Rough figures, taken from calculations and perturbed at random

{"formula": "monoclinic HfO2", "case": "defect pair of In replacing Hf and Sr replacing Hf (In_{Hf}–Sr_{Hf})", "xc": "approximate HSE", "remark": "the host may rearrange around In_Hf–Sr_Hf(-1)", "(−1/−3) CTL above the VBM [eV]": 1.32}